Estimates from a network trained on simulations (not simulated directly).

We ran ML-DFT-r2SCAN on TcCsF6 in R-3m, #166 and found that its predicted energy gap is 0.31 eV.
When SrLaRh2In4 in Amm2 is calculated with ML-DFT-r2SCAN, the modulus of rigidity (G) is 27.9 GPa.
We ran ML-r²SCAN+rVV10 on the (110) surface of Hf2ZrO6 in Pbam and found that its surface energy σ is 1.54 J/m².
When antifluorite Ir2P (100) on a rhombohedral Bi2Se3 (0001) substrate is calculated with ML-r²SCAN+rVV10 (remark: this method failed a lab check), the ideal work of separation (W_sep) is 2.17 J/m².
When Li2ScInP4O14 in P1, #1 is calculated with ML-r²SCAN+U, the valence-band hole effective mass is 9.2 m0.
We ran ML-r²SCAN+rVV10 on the (001) surface of Ba3AlSb3 in Cmce (from the bulk band edges) and found that its VBM depth below vacuum is 3.32 eV.
When GaGdO3 in Cmce, #64 is calculated with ML-DFT-r2SCAN, the ion-clamped dielectric constant is 4.19.
We ran ML-DFT-r2SCAN on a film of IrMg on a-HfO2, with 4.5 O/nm² at the interface (remark: a learned potential made the glass; this method failed a lab check) and found that its EWF is 4.03 eV.
We ran an ML model of the study of a defect (r²SCAN, against HSE06's band edges) on H_i in inverse spinel Al2MgO4 in P4122, #91 (remark: further charges may be stable) and found that its E_form (mid-gap Fermi level, growth conditions favoring the defect) is 1.95 eV.
We ran ML-DFT-r2SCAN on In6Co4Ac(110) in I-43d, #220 and found that its surface energy σ is 1.01 J/m².
When a monoclinic V2O5 (001)/tetragonal NbO2 (100) stack is calculated with ML-r²SCAN+rVV10 with HSE06 band edges, the VBO (film relative to the substrate) is -1.84 eV.
We ran ML-DFT-r2SCAN on Ti12Tm4Na3N17(100) in P-4m2, #115 and found that its vacuum work function is 2.48 eV.
When CuY2LiSe4 in P-1, #2 is calculated with ML-DFT-r2SCAN, the electron effective mass m* is 0.59 m0.
When Al_Ge in Na2GeO3 in R3, #146 is calculated with ML-DFT-HSE06 (remark: further charges may be stable), the (0/−) thermodynamic transition level above the valence band edge is 1.67 eV.
We ran ML-DFT-r2SCAN on Ti8CB2(110) in C2/m, #12 and found that its vacuum work function is 3.47 eV.
When CsTlSiS3 in P-1 is calculated with ML-DFT-HSE06, the predicted energy gap is 3.39 eV.
We ran ML-DFT-r2SCAN on MnZnO3(101) in Cmcm, #63 and found that its surface energy σ is 1.12 J/m².
When ZnSr2Sb2(010) in Cmc21, #36 (from the bulk band edges) is calculated with ML-DFT-HSE06, the VBM depth below vacuum is 2.99 eV.
When the interface of AlAsP (12.5% P) with Zn0.125Mg0.875S0.25Se0.75, coherently strained to (001)-oriented Hg0.4375Cd0.5625S is calculated with ML-HSE06 + SOC (remark: this method failed a lab check), the VBO (first layer relative to the second layer) is 1.47 eV.
We ran ML-r²SCAN+rVV10 on the (10-1) surface of V7CrAg2S14 in Pm and found that its surface energy σ is 0.55 J/m².
We ran ML-DFT-r2SCAN on SnZn3Rh4 in P4/mmm, #123 and found that its Drude plasma energy ħΩ_p is 5.46 eV.
When HgCaGe(11-24) in P63/mmc, #194 is calculated with ML-DFT-r2SCAN, the surface energy σ is 0.67 J/m².
We ran ML-DFT-r2SCAN on ZrAl3 in contact with ZnSe (001) and found that its interface energy is 0.58 J/m².
When Rh6Ga5Zn2Sc5 in Cmcm, #63 is calculated with ML-DFT-r2SCAN, the formation energy from the elements is -0.81 eV/atom.
When the interface of Sr0.5Pb0.5ZrO3 with PbTiO3, coherently strained to (001)-oriented NdGaO3 is calculated with an ML model of a dielectric-dependent hybrid + SOC (remark: this method failed a lab check), the VBO (first layer relative to the second layer) is -0.08 eV.
We ran ML-HSE06 + SOC on the interface of InAlP (62.5% In) with GeSn (3.125% Sn), coherently strained to (001)-oriented Zn0.575Cd0.425Se (remark: this method failed a lab check) and found that its CBO (second layer relative to the first layer) is -0.58 eV.
When PtY3F6(01-12) in R-3, #148 (from the bulk band edges) is calculated with ML-DFT-HSE06, the VBM depth below vacuum is 3.57 eV.
When P42/mbc PdSe(100) on Fm-3m Li2O(111) is calculated with ML-r²SCAN+rVV10 with HSE06 band edges, the VBO (film relative to the substrate) is 0.52 eV.
We ran ML-DFT-r2SCAN on the (100) surface of Sr3In2Ag2Al4 in Immm and found that its vacuum work function is 3.56 eV.
When amorphous Te70Se22Ge8 is calculated with ML-r²SCAN+rVV10 (remark: a learned potential made the glass), the elastic modulus (E) is 18.0 GPa.
We ran ML-r²SCAN with hybrid band edges on amorphous B2O3 on GaN (remark: a learned potential made the glass; this method failed a lab check) and found that its electron tunneling barrier is 4.70 eV.
We ran ML-RPBE on Pt2Ba2I(0001) in P63/mmc, #194 and found that its E_ad of S using RPBE is -1.13 eV.